| Compound | Symmetry | System | Functional | Remark | Result |
|---|---|---|---|---|---|
| Al4SnSe7 | Pc | In on Sn's site, in the growth that favours it most | ML-r2SCAN+rVV10 with HSE06 band edges | further charges may be stable | ΔHf (EF = E_VBM + Eg/2) 0.4 eV |
| Fm-3m TiC(100) on P63mc AlN(11-20) | - | - | ML-r2SCAN+rVV10 | this method failed a lab check | separation work 1.8 J/m2 |
| Sb2Te3 monolayer contacted by Td-WTe2 | - | - | ML-r2SCAN+rVV10 with HSE06 band edges | this method failed a lab check | n-type SBH 0.3 eV |
| LaPt2/Ga2AsP(001) stack | - | - | ML-r2SCAN with HSE06 band edges | this method failed a lab check | n-type SBH 0.9 eV |
| Zr8Fe2Zn | C2/m | - | ML-r2SCAN | - | free-carrier plasma frequency 2.0 eV |
| amorphous Y2Zr2O7 on In2AsP | - | - | ML-r2SCAN with hybrid band edges | a learned potential made the glass; this method failed a lab check | conduction band discontinuity (barrier for electrons) 2.7 eV |
| Co3Ni3Sr22Y8 | C2, #5 | Y/Co site exchange, charge: 0 | ML-r2SCAN | - | swap energy ΔE_swap for two nearby atoms 1.5 eV |
| bcc Nb | - | dilute-limit Y incorporation | ML-r2SCAN | - | ΔH_sol (elemental solute reference) 1.5 eV |
| Ce9Sb2AsN6 | Imm2 | neutral N vacancy, N-rich | ML-r2SCAN | - | formation energy 3.3 eV |
| Ag2AlScTe4 | I-4, #82 | - | ML-r2SCAN+rVV10 | - | mh* 1.2 mₑ |
| Sn | I41/amd, #141 | dilute-limit P incorporation | ML-r2SCAN | - | ΔH_sol (elemental solute reference) 0.6 eV |
| Ga2S3 | R3m | - | ML-r2SCAN+rVV10 | without LO-TO splitting | ω_max(Γ) 413 1/cm |
| amorphous Ba61Ta39 oxide | - | - | ML-r2SCAN | a learned potential made the glass | static dielectric constant 14 |
| Pd4W7Y3 | C2/m, #12 | - | ML-r2SCAN | - | modulus of rigidity (G) 65 GPa |
| GeS4Sb2 | R-3m, #166 | missing sulfur atom (VS), in the growth that favours it most | ML-r2SCAN+rVV10 with HSE06 band edges | further charges may be stable | ΔHf (EF = E_VBM + Eg/2) 0.6 eV |
| LuCu2Sn | Fm-3m | - | ML-r2SCAN | - | enthalpy of formation -0.3 eV atom⁻¹ |
| GeMo2N6Zr | P3, #143 | - | ML-r2SCAN+rVV10 | - | estimated band-gap energy 0.0 eV |
| GaMnPdPt | I-4m2, #119 | - | ML-PBEsol + SOC | - | room-temperature resistivity 16 uOhm cm |
| β-Al0.75In0.5Ga0.75O3/β-AlIn0.25Ga0.75O3 on β-Ga2O3(010) | - | - | an ML model of a dielectric-dependent hybrid + SOC | this method failed a lab check | valence band discontinuity ΔEv (positive if higher in β-Al0.75In0.5Ga0.75O3) 0.1 eV |
| CaSiAsP | I212121 | Al on Si's site | ML-HSE06 | further charges may be stable | E(0/−) - E_VBM 0.0 eV |
| La2MgCrO6 | Amm2 | at 300 K | ML-r2SCAN+U | - | isotopically pure lattice thermal conductivity 4 W/m-K |
| P63/mmc V2AlC(0001) on R-3 Y6WO12(10-11) | - | - | ML-r2SCAN+rVV10 | this method failed a lab check | separation work 2.3 J/m2 |
| Ge0.17Si0.11As0.34S0.38 glass | - | - | ML-r2SCAN+D3 | a learned potential made the glass | estimated energy gap excluding band tails 1.7 eV |
| O6Se2Si | R-3, #148 | (0001) surface plane | ML-r2SCAN+rVV10 | - | surface energy per unit area 0.1 J/m2 |
| junction between InAs and In0.6875Al0.3125As0.75Sb0.25 on GaAs0.0625Sb0.9375(001) | - | - | ML-HSE06 + SOC | this method failed a lab check | valence band discontinuity ΔEv (positive if higher in InAs) -0.1 eV |
| BaTi4O9 | Pmmn | interstitial Ti | ML-HSE06 | further charges may be stable | E(+/0) - E_VBM 4.1 eV |
| Bi3Hf5RuZr5 | R-3m, #166 | - | ML-r2SCAN | - | free-carrier plasma frequency 2.8 eV |
| Ge13H10N2O4 | P21, #4 | - | ML-r2SCAN+rVV10 | - | enthalpy of formation -0.4 eV atom⁻¹ |
| RuAl(110) deposited on ScPO4(100) | - | - | ML-r2SCAN+rVV10 with HSE06 band edges | - | n-type SBH 2.1 eV |
| Ba6SiO8 | Fm-3m | Si on Ba's site | ML-HSE06 | further charges may be stable | E(+/0) - E_VBM 2.8 eV |
| PdS2 monolayer contacted by PdBi2 | - | - | ML-r2SCAN+rVV10 with HSE06 band edges | this method failed a lab check | n-type SBH 0.4 eV |
| C3H6N4O | P21/c, #14 | - | ML-HSE06 | - | estimated band-gap energy 5.7 eV |